Estimated by a model fitted to DFT

According to ML-estimated HSE06, S on C's site next to interstitial Co in 4H-SiC has a E_B (neutral) of 0.91 eV.

According to ML-estimated HSE06, Si on Ga's site next to interstitial Li in α-GaN has a neutral-state association energy of -0.5 eV.

According to ML-estimated r2SCAN, the interstitial S atom [-2] in ZrO2 [P42/nmc] (tetragonal) has a kinetic barrier to long-range diffusion of 1.26 eV.

At the estimated r2SCAN level, yttrium migration by the vacancy mechanism in C [Fd-3m] (diamond-cubic, on C's site, paired with a vacancy of C, charge -1) shows a migration barrier of 9.09 eV.